A machine-learned model estimated all of the following values to approximate the stated functional; they are not calculations or measurements. Some random noise has been added.

Next is the interface between Al(111) and HfSi2(101) (C49 structure) containing Cl at a coverage of 0.95 ML (remark: this method has passed no lab check, and failed one on pairs that react), where ML-r2SCAN+rVV10 puts the relaxed work of adhesion at 1.17 J/m2.
Applied to Al2O3(11-20) (corundum structure) covered first with 8.4 atoms/nm² of S and then with Pd(001) (remark: this method failed a lab check: a work of adhesion's change between two substrates), ML-r2SCAN+rVV10 gives the relaxed separation work (lower of the values for leaving the impurity on the film or on the substrate) as 0.67 J/m2.
Based on ML-HSE06, the attachment energy (one extra neutral interstitial joining a neutral cluster, positive if bound) for an interstitial Ru atom attached to a monovacancy with one Zn substituted in its first shell in Si (Fd-3m) is estimated at 3.82 eV.
Estimated attachment energy (one extra neutral interstitial joining a neutral cluster, positive if bound) for the complex formed when a single Ni interstitial joins a complex of one vacancy and one S on adjoining lattice sites in silicon (ML-HSE06): 3.5 eV.
This section concerns Sb(0001) deposited over 1.4e15 F atoms per square centimetre on TaN-ended Ta2N(-12-11) (ε-Fe2N structure) (remark: this method has passed no lab check, and failed one on pairs that react), whose relaxed adhesion energy (work per area to split the interface, minimized over which surface keeps the impurity) in ML-r2SCAN+rVV10 is 0.5 J/m2.
For the nearest-neighbour configuration of one Zn atom in an interstitial position and Bi on the As sublattice in zinc-blende GaAs, we find the ML-HSE06 neutral-pair binding energy to be 0.3 eV.
Q: What is the ML-HSE06 pair binding energy (energy of the isolated neutral defects minus that of the neutral pair) for one W atom adsorbed on the sheet and substitutional C on the S site side by side in monolayer WS2? A: 1.9 eV.
ML-HSE06 defect-pair binding energy (all species neutral, positive for attraction) for the defect formed when a single Si vacancy captures the Fe interstitial in orthorhombic Si2N2O: 10.15 eV.
Based on ML-r2SCAN, the dopant segregation energy (positive if the dopant prefers the semiconductor interior to every interface site) for an interstitial H atom at the plane of contact between Tl and SiGe(001) (remark: an idealized interface) is estimated at -0.6 eV.
With exchange and correlation described by ML-HSE06, the neutral-pair binding energy for an interstitial Ti atom as a nearest neighbour of the O_i defect in zinc-blende ZnS is 5.0 eV.
For Sc substituting for Ge immediately neighbouring Zn occupying one Ge site in SiGe, ordered as zinc blende (the real alloy is random) (remark: all defects neutral), the pair binding energy expected from ML-HSE06 is about 0.9 eV.
